# Predictions of a model fitted to DFT for known or invented materials

[ML-r²SCAN] BaAgTeF (P4/nmm): effective mass of electrons = 0.3 mₑ